Surrogate-model predictions

- I4/mmm MoSi2(101) on I4/mcm Ni2B(211): estimated r²SCAN+rVV10 ideal work of separation 4.2 J/m2
- Si$_{2}$CN$_{4}$(100) [Aea2] covered by Ta(100) [Im$\bar{3}$m]: estimated r²SCAN+rVV10 (remark: this method failed a lab check: work of separation) ideal work of separation 2.7 J/m2
- Im-3m Ta(111) on P4/mmm TiAl(110): estimated r²SCAN+rVV10 ideal work of separation 3.6 J/m2
- Te$_{2}$O$_{5}$(001) [P2$_{1}$] covered by NaScO$_{2}$(0001) [R$\bar{3}$m]: estimated r²SCAN+rVV10 ideal work of separation 0.8 J/m2
- InGaP$_{2}$(001) [P$\bar{4}$m2] [zincblende (100)] covered by CoSn(10$\bar{1}$0) [P6/mmm]: estimated r²SCAN+rVV10 (remark: this method failed a lab check: work of separation) ideal work of separation 1.8 J/m2
- SrCaSi(001) [Pnma] covered by Tc(0001) [P6$_{3}$/mmc]: estimated r²SCAN+rVV10 (remark: this method failed a lab check: work of separation) ideal work of separation 2.3 J/m2
- MgAu(110) [Pm$\bar{3}$m] covered by PrPt$_{2}$(110) [Fd$\bar{3}$m]: estimated r²SCAN+rVV10 ideal work of separation 2.4 J/m2
- YPt$_{3}$(111) [Pm$\bar{3}$m] covered by VN(100) [Fm$\bar{3}$m]: estimated r²SCAN+rVV10 ideal work of separation 2.3 J/m2